# Learned estimates of DFT results (not calculations)

Within ML-r2SCAN, AuNi3In4Ca6 [R3, no. 146] is found to have a Poisson's ratio (μ) of 0.311.